Approximate values: calculated results with some random noise added.

If you need the segregation energy relative to bulk germanium for S in place of Ge at the interface of GaAs on Ge(110) (1.46×10¹⁴ per cm²) (remark: another sort of site lies lower), approximate r2SCAN gives about -0.50 eV.
Approximate HSE06 predicts the complex binding energy (positive = bound) for neutral defects for Si on Ge's site next to a vacancy of O in rutile GeO2 (P42/mnm) to be 0.13 eV.
In this work, the complex binding energy (positive = bound) for neutral defects for a vacancy–fluorine defect pair (Vac_Sn–F_O) in α-SnO at the approximate HSE06 level is about 1.7 eV.
Our approximate r2SCAN estimate of the activation energy for diffusion for vacancy-assisted diffusion of substitutional titanium on tantalum sites in Ta (Im-3m, #229, bcc) is about 3.80 eV.
Here the E_m in the (0 0 1) plane for interstitial fluorine (F_i) diffusion in GaInAs2 (P-4m2, #115, ordered zinc-blende, 1- charge state) (remark: The lowest form's or the saddle's largest moves, in the smaller cell and then in HSE06, add up to over 0.8 Å, so HSE06's value is less sure) is given by approximate r2SCAN as 0.90 eV.
